Estimates for ideal, clean interfaces

At the ML-estimated r2SCAN+rVV10 level, Fm-3m CsF(100) on Pnma SrSnO3(010) shows a work of separation of 1.48 J/m².
At the ML-estimated r2SCAN+rVV10 level, the cubic YPt2(100)/trigonal Sb2Te(0001) interface shows a work of separation of 1.72 J/m².